Values estimated by a neural network for real and hypothetical materials (not calculations).

| Formula | Symmetry | Case | Functional | Remark | Result |
|---|---|---|---|---|---|
| YbHB | P4/nmm | - | ML-r2SCAN | without LO-TO splitting | top optical phonon 1723 cm-1 |
| Ni3Nb3C | Fd-3m | - | ML-r2SCAN | - | shear modulus 102 GPa |
| Zn3MgO4 | Cm | Cl substitutional on O | ML-HSE06 | further charges may be stable | transition level above valence band (+1/0) 3.0 eV |
| YPt6 | P4/nbm | (201) surface | ML-RPBE | - | adsorption energy of O by RPBE 0.5 eV |
| PaO_x-inserted amorphous SiO2/HfO2 at a cation dose of 3.6×10¹⁴ cm⁻² | - | - | ML-r2SCAN | a learned potential made the glass; this method failed a lab check; the HfO2 is largely crystalline | threshold shift -0.21 V |
| InAs1−xPx (x = 0.5625)/In0.375Al0.5Ga0.125As heterojunction on a (001) GaAs substrate | - | - | ML-HSE06 + SOC | this method failed a lab check | electron barrier from the first layer into the second 0.5 eV |
| bilayer HfFe2Se2 | - | - | ML-r2SCAN+rVV10 | this method failed a lab check | work of separation 0.36 J/m² |
| SrSO4 (strontium sulphate) | Cmcm | N substitutional on O | ML-r2SCAN with HSE06 band edges | further charges may be stable | transition level above valence band (0/-1) 3.2 eV |
| amorphous silicon lanthanum oxide (La/(Si+La) = 0.15) | - | - | ML-r2SCAN+rVV10 | a learned potential made the glass | formation energy -3.1 eV/atom |
| GaN (0001)/NiSi interface | - | - | ML-r2SCAN | - | interface energy 1.3 J/m² |
| hexagonal C (0001) on a cubic AlP (110) substrate | - | - | ML-r2SCAN+rVV10 | this method failed a lab check | work of separation 0.2 J/m² |
| amorphous Hf31Pd30Al29Si10 oxynitride with 28% N | - | - | ML-r2SCAN+rVV10 | a learned potential made the glass | density 6.6 g/cm³ |
| orthorhombic LaInO3 (001) on a cubic Ge (100) substrate, coincidence cell 2 | - | - | ML-r2SCAN+rVV10 | this method failed a lab check | work of separation 1.4 J/m² |
| ScNH3Cl3 | P-1 | - | ML-HSE06 | - | estimated band gap 5.3 eV |
| PbTh11 | Pmm2 | - | ML-r2SCAN | - | plasma frequency 3.6 eV |
| I4/mmm Y2BiO2(101) on R-3m Sb2Te2Se(0001) | - | - | ML-r2SCAN+rVV10 with HSE06 band edges | this method failed a lab check | electron barrier -0.4 eV |